Estimates for ideal, clean interfaces

We ran ML-estimated r2SCAN+rVV10 on tetragonal PaAs2(001) on a tetragonal V8N(110) substrate and found that its work of separation is 2.78 J m⁻².

When tetragonal NdOBr(001) on a tetragonal Sr2TiO4(001) substrate is calculated with ML-estimated r2SCAN+rVV10, the work of separation is 0.34 J m⁻².

When Fm-3m Pt(111) on I4/mmm Li2CN2(101) is calculated with ML-estimated r2SCAN+rVV10 (remark: this method failed a lab check: work of separation), the work of separation is 0.98 J m⁻².

When orthorhombic CaTiO3(100) on a pyrochlore Lu2Sn2O7(110) substrate is calculated with ML-estimated r2SCAN+rVV10, the work of separation is 1.04 J m⁻².